These calculated values have been blurred a little, so none is exact.

With approximate r2SCAN+rVV10 with HSE06 band edges, the hole barrier from the lower sheet into the upper for MoSeTe on WSTe (remark: this method failed a lab check: barrier for holes) is 0.53 eV.
Within the approximate r2SCAN+rVV10 with HSE06 band edges approximation, the hole barrier for bcc W(110) on an Y2Si2O7(010) substrate (remark: this method failed a lab check: a barrier's change between two metals on one substrate) takes the value 4.6 eV.
What does approximate DFT (r2SCAN) give for the segregation energy at the deepest site of a solid solution of boron in rhodium at a temperature of 700 K? -1.17 eV.
The predicted segregation energy (from the interior of In0.5Ga0.5P) for Cu as an interstitial at the interface of In0.5Ga0.5P on GaAs(001) (1.56×10¹⁴ per cm²), using approximate DFT (r2SCAN), is 0.04 eV.
As for C substituting for Si in atomic plane 2 of the interface between amorphous Ti0.62(Si,Ge)0.38 and Si0.5Ge0.5 (site 1, coordinated by 2 Ge and 2 Si, sample 1), the shift of the electron barrier with approximate HSE06 with spin–orbit coupling comes out at -0.1 eV.
For CaPb3 on CdS(000-1) (remark: this method failed its lab check), the approximate r2SCAN with HSE06 band edges electron barrier is about -0.81 eV.
Approximate r2SCAN+rVV10 with HSE06 band edges valence offset (film less substrate) for RbSmS2(0001) covered by SrGa4O7(110) (remark: 4f levels left out): -4.00 eV.
Density functional theory with approximate r2SCAN with HSE06 band edges puts the hole barrier for Y3Au2 on BAs(001) (remark: this method failed its lab check) at about 1.1 eV.
Entry for the Al-Hf pair (Al_Ge–Hf_Ge) in hexagonal germanium dioxide: approximate hybrid DFT (HSE06) binding energy (positive if they attract) (between neutral defects) = 0.2 eV.
In this work, the partition energy (inside In0.25Ga0.75As less inside GaAs) for Te replacing As at the interface between In0.25Ga0.75As and the GaAs(001) substrate (1.56×10¹⁴ cm⁻²) at the approximate DFT (r2SCAN) level is -0.27 eV.
The approximate hybrid DFT (HSE06) functional places the binding energy (positive if they attract) (Fermi level at mid-gap) for the C-H pair (C_B–H_i) in h-boron nitride (P63/mmc, #194) at about 2.03 eV.
Within the approximate DFT (r2SCAN) approximation, the segregation energy per defect for the Σ11(113) boundary of molybdenum with S solute in interstice 1 takes the value about -3.03 eV.
System: In migration by the interstitial mechanism in Al2O3 (R-3c, corundum, charge +1); functional: approximate hybrid DFT (HSE06); migration barrier (along [0 0 1]): 1.7 eV.
Modelling Sb in place of Ge or Si at the interface of Si0.5Ge0.5 on Ge(001) (1.55×10¹⁴ per cm²) (remark: the alloy is an ordered stand-in) with approximate DFT (r2SCAN), one finds that the segregation energy (from the interior of Ge) is about -0.11 eV.
Modelling C2/m Zn2V2O7(111) on I41/amd HfSiO4(110) with approximate r2SCAN+rVV10 with HSE06 band edges, one finds that the conduction offset (film less substrate) is about -3.65 eV.
In approximate r2SCAN with hybrid band edges, the hole barrier associated with an amorphous MgO/InGaSb2 stack (remark: a learned potential made the glass; this method failed its lab check) is about 3.24 eV.
The approximate r2SCAN+rVV10 with HSE06 band edges result for the electron barrier from the lower sheet into the upper of a vertical PdSe2/MoSe2 heterostructure of monolayers is about 0.58 eV.
